Predictions of a model fitted to DFT for materials that may not exist (not calculations):

## BiPtTe (space group P2_1/m), (011) facet
an ML model of the study of adsorption in HSE06 (starting from r2SCAN's structures) results
energy of oxygen adsorption with the Heyd–Scuseria–Ernzerhof (HSE06) functional: 1.88 eV

## K2SrCd2O4 (space group C2/m), (20-1) surface
an ML model of the study of adsorption in HSE06+D4 (starting from r2SCAN's structures) results
C adsorption energy (HSE06+D4): 4.31 eV

## C2Cs2Ni (space group P-3m1), (10-10) facet
an ML model of the study of adsorption in HSE06+D4 (starting from r2SCAN+rVV10's structures) results
H adsorption energy (HSE06+D4): 0.02 eV

## As3Ge2HfIr2K2 (space group C2), (010) facet
an ML model of the study of adsorption in HSE06 (starting from r2SCAN's structures) results
adsorption energy E_ads of CH3 calculated with the HSE06 hybrid functional: 0.72 eV

## As3Cu2MnPt (space group P2_1/m), (100) facet
ML-r²SCAN results
r²SCAN adsorption energy of H: -0.03 eV

## Nb2Ti2Zr (space group P2/c), (310) facet
ML-BEEF-vdW, on RPBE's structures results
C adsorption energy (BEEF-vdW): 0.15 eV

## AuPd3 (space group P6_3/m), (10-10) facet
ML-BEEF-vdW, on RPBE's structures results
S adsorption energy (BEEF-vdW): -1.42 eV

## Mn5V4Zn (space group P4/mmm), (211) facet
ML-RPBE results
Ead of O using RPBE: -1.98 eV

## Al3Nb3Pd2Rh (space group Cm), (111) facet
ML-r²SCAN results
*H2O adsorption energy ΔE from r2SCAN: -0.99 eV

## O7Ti2Y2 (space group Fd-3m), (111) facet
ML-RPBE results
Ead of S using RPBE: 0.43 eV

## AuBi4S5 (space group I4/m), (001) facet
ML-RPBE results
adsorption energy of CH3 calculated with the RPBE functional: 1.01 eV

## Rh3Zn4As8Ga6 (space group P21/c), (10-2) surface
ML-r²SCAN results
r²SCAN adsorption energy of H: -0.36 eV

## MnNi (space group P-6m2), (11-22) facet
ML-RPBE results
adsorption energy of OH calculated with the RPBE functional: -0.67 eV

## Mg5MnSe6 (space group C2/m), (021) facet
an ML model of the study of adsorption in HSE06+D4 (starting from r2SCAN's structures) results
H adsorption energy (HSE06+D4): 1.60 eV

## BMoNb (space group Cmcm), (010) facet
ML-RPBE results
adsorption energy of OOH calculated with the RPBE functional: 1.83 eV

## CHf6N9W2 (space group Cm), (312) facet
ML-RPBE results
Ead of H using RPBE: -0.73 eV

## Ba2Al2InO5 (space group Pmm2), (001) surface
ML-RPBE results
Ead of H using RPBE: -0.36 eV

## Pd2Bi3Se (space group P-3m1), (0001) surface
ML-r²SCAN results
r²SCAN adsorption energy of O: 1.43 eV

## OSn (space group P6_3/mmc), (10-10) facet
an ML model of the study of adsorption in HSE06 (starting from r2SCAN's structures) results
adsorption energy E_ads of CO calculated with the HSE06 hybrid functional: -0.11 eV

## Bi2Mo2Ti3 (space group I4/mmm), (001) facet
ML-RPBE results
Ead of N using RPBE: 1.28 eV

## O4RuTi (space group Cmmm), (010) facet
ML-RPBE results
adsorption energy of OH calculated with the RPBE functional: 0.52 eV

## GdErTiAlGe2 (space group Cm), (11-1) surface
ML-RPBE results
Ead of N using RPBE: -1.63 eV

## Co4PtZr5 (space group P4/mmm), (001) facet
ML-r²SCAN results
r²SCAN adsorption energy of H: -0.86 eV

## O4SSn (space group P4_2/m), (101) facet
ML-RPBE results
Ead of S using RPBE: 1.07 eV